ML estimates for materials that may not exist

Crystal; Symmetry; Case; Functional; Ionization energy [eV]
SrUO4 (strontium monouranate); R-3m, #166; (01-12) slab; ML-r²SCAN; 6.42